compound	symmetry	method	result
Cs2WBr6	No. 139	ML-r2SCAN	estimated energy gap 0.4 eV
YIn2Rh2	P4/mbm	ML-r2SCAN	ω_p 4.0 eV